formula; method; remark; Schottky barrier height for electrons [eV]
InP(110)–Nb₅Si₃ interface; ML-r2SCAN with HSE06 band edges; this method failed a lab check; 0.3